Estimated by a model fitted to DFT

Calculations on one Mn atom in an interstitial position immediately neighbouring one Ti atom in place of a host Al atom in α-Al2O3 with ML-estimated HSE06 yield a reaction energy gain for Ti_Al(+1) + Mn_i(+3) → Ti_Al–Mn_i(+4) of -1.14 eV.